Compound; Symmetry; Case; Functional; Remark; Result
CaCl2·H2O; Pnma; (210)-oriented surface; ML-r2SCAN; -; VBM depth below vacuum 7.31 eV
AlTiCa2N; P-6m2; -; ML-r2SCAN; -; unscreened plasma frequency 2.47 eV
W2B on Si(001), with segregated Al; -; -; ML-r2SCAN with HSE06 band edges; this method failed a lab check; n-type Schottky barrier 0.50 eV
Ca4Si2O7F2; P21/c; Si monovacancy; ML-HSE06; further charges may be stable; (+/0) defect level above the top of the valence band 2.00 eV
1L-GaSe/Rh (111); -; -; ML-r2SCAN+rVV10 with HSE06 band edges; this method failed a lab check; n-type Schottky barrier 1.07 eV
film of PtSb (10-10) on La2TiO5 (001); -; -; ML-r2SCAN+rVV10; this method failed a lab check; interface separation energy 0.68 J m-2
Ca4N2S; Cmcm; -; ML-r2SCAN; without LO-TO splitting; highest-frequency Γ mode without LO–TO splitting 507 1/cm
Ga2PdHf6; P-62m; -; ML-r2SCAN; -; shear modulus 66 GPa
ThSiO4; I41/a; -; ML-r2SCAN; -; hole effective mass mp* 2.75 m_0
KxAg1−xNbO3 (x = 0.5)/LaxBi1−xScO3 (x = 0.5) interface, strained to CaZr0.5Hf0.5O3 (001); -; -; an ML model of a dielectric-dependent hybrid + spin-orbit coupling; this method failed a lab check; valence band offset ΔEv (positive if lower in La0.5Bi0.5ScO3) -0.45 eV
cubic GaN (110)/orthorhombic WO3 (100) heterojunction; -; -; ML-r2SCAN+rVV10 with HSE06 band edges; -; valence band offset ΔEv (positive if lower in WO3) 2.25 eV
Cd2Mg2TeS3; Cm; -; ML-HSE06; -; predicted band gap 2.23 eV
Cd5SeS4; I-4m2; -; ML-G0W0 with spin-orbit coupling; -; predicted band gap 2.13 eV
TeAs2Se4; R-3c; As monovacancy; ML-r2SCAN+rVV10 with HSE06 band edges; further charges may be stable; (0/−) defect level above the top of the valence band 0.26 eV
Ba2Nb2O5N; Pm; -; ML-r2SCAN; -; predicted band gap 0.00 eV
BaRa4O5; R-3m; O monovacancy; ML-HSE06; further charges may be stable; (+/0) defect level above the top of the valence band 3.32 eV